Estimates from a network trained on simulations:

[ML-r2SCAN with HSE06 band edges] PdCoO2 on In2AsP(110) (remark: this method failed a lab check): E_c − E_F at the interface = -0.1 eV
[ML-r2SCAN+D3] S₆₈As₁₇Ga₁₅ glass (remark: a learned potential made the glass): form. energy = -0.2 eV/atom
[ML-r2SCAN+rVV10] ordered K₀.₅Na₀.₅B₁₅N₁₈ (No. 38): hole effective mass = 2.0 m0
[ML-r2SCAN with HSE06 band edges] Li₂Be₂S₃O₁₂ (No. 60), N substitutional on O (NO) (remark: further charges may be stable): E(−/0) - E_VBM = 3.3 eV
[ML-r2SCAN with HSE06 band edges] ordered Cd₀.₁₂₅Zn₀.₈₇₅Se (No. 216), Al substitutional on Zn (AlZn), at the chemical potential limit most favorable to the defect (remark: further charges may be stable): defect formation enthalpy with the Fermi energy at midgap = -0.3 eV
[ML-r2SCAN] Sc₃Se (No. 62), (210) surface: workfunction = 3.3 eV
[an ML model of the study of a defect (r2SCAN, against HSE06's band edges)] Al₄Bi₂O₉ (No. 55), Sn substitutional on Bi (SnBi) (remark: further charges may be stable): mid-gap defect formation energy in the most favourable chemical-potential limit = 1.5 eV
[ML-r2SCAN+rVV10] C4H13N3NiO6V2 (P-1): hole effective mass = 14 m0
[ML-r2SCAN with HSE06's shift] S₄₈As₂₈In₂₄ glass (remark: a learned potential made the glass; this method failed a lab check): predicted optical band gap E_g from the Tauc plot = 1.5 eV
[ML-r2SCAN+rVV10] Se₈₀Sn₁₁S₉ glass (remark: a learned potential made the glass): energy of formation from the elements = 0.0 eV/atom
[ML-r2SCAN] Pd₂AlBa₂ (No. 127): B_0 = 42 GPa
[ML-r2SCAN+rVV10 with HSE06 band edges] ZnBeTe₂ (No. 115), Zn antisite on the Te site (ZnTe) (remark: further charges may be stable): E(−/0) - E_VBM = 1.4 eV
[ML-r2SCAN] Cs₂B₁₂H₁₂ (No. 202), T = 300 K: lattice thermal conductivity κ_pure of isotopically pure material = 1.0 W m-1 K-1
[ML-r2SCAN+rVV10] MoY₂Te₃O₁₂ (No. 62): shear modulus μ = 40 GPa
[ML-r2SCAN] In₃Tl₂KF₁₂ (No. 166): B_0 = 36 GPa
[ML-r2SCAN] Y₄NS (No. 10), N–S antisite pair, charge: 0: formation energy of a close antisite pair = 0.5 eV
[ML-r2SCAN] HfScN₂ (No. 166): shear modulus μ = 185 GPa
[ML-r2SCAN+rVV10] Ga5S5Br2Cl3 (Pmmn), at 300 K: lattice thermal conductivity κ_pure of isotopically pure material = 1.8 W m-1 K-1
[ML-r2SCAN+U] MoMnF₆ (No. 46): hole effective mass = 9 m0
[ML-r2SCAN] PdAgCoAl₅Mn (No. 174): predicted VBM–CBM gap = 0.0 eV
[ML-r2SCAN] ZnCu₂Ir (No. 123): plasma frequency = 5.6 eV
[ML-r2SCAN] Mn₂HgS₄ (No. 141), (001) surface: E_surf = 0.3 J/m2
[ML-r2SCAN+rVV10] Sb(0001) in contact with Ca-ended CaZrO₃(010) (remark: this method failed a lab check): reversible work per unit area to separate the interface into two free surfaces = 0.4 J/m2
[ML-r2SCAN with HSE06's shift] Se₅₆As₃₄Ge₁₀ glass (remark: a learned potential made the glass; this method failed a lab check): predicted optical band gap E_g from the Tauc plot = 1.6 eV